## SrCuZnAl₃ (P6̄m2)
ML-r2SCAN results
intrinsic resistivity at 300 K: 13.3 μΩ·cm

## BaW₂TeO₉ (P2₁), interstitial H atom
ML-r2SCAN with HSE06 band edges results
remark: further charges may be stable
(−/0) CTL above the VBM: 4.02 eV

## PdPtZn₆ (Fmmm)
ML-r2SCAN results
free-carrier plasma frequency: 7.38 eV

## Sn₁₅Bi₂As₇Se₇ (2 0 1̄) surface (C2/m)
ML-r2SCAN+rVV10 results
electron work function: 4.43 eV

## Sr₂NpO₅ (C2/c)
ML-r2SCAN results
average LTC at 300 K excluding isotope scattering, from r2SCAN Boltzmann transport calculations: 3.3 W/(m K)

## MoO(GeO₄) (Cc)
ML-r2SCAN+U results
incompressibility: 50.3 GPa

## junction between Ga₀.₅In₀.₅P and GaSb₀.₆₂₅P₀.₃₇₅ grown on GaAs(001)
ML-HSE06 + SOC results
remark: this method failed a lab check
band offset CBM(GaP₀.₃₇₅Sb₀.₆₂₅) − CBM(In₀.₅Ga₀.₅P): 0.09 eV

## TiFe₂As (Fm3̄m)
ML-r2SCAN results
G-modulus: 94 GPa

## Bi₄Ag₄Mo₇O₂₉(SeO₃) (P1), (1 1 0) facet
ML-r2SCAN results
surface energy σ: 0.33 J/m²

## Ni/Ga₂AsSb (110)
ML-r2SCAN results
interfacial energy γ: 0.61 J/m²

## cubic FeRh (110)/t-ZrO₂ (100)
ML-r2SCAN+rVV10 with HSE06 band edges results
remark: this method failed a lab check
electron Schottky barrier: 1.85 eV

## ordered Mg₀.₅Cd₀.₂₅Zn₀.₂₅Te (1 0 2) surface (I4̄2m)
ML-r2SCAN+rVV10 results
ionisation energy: 5.77 eV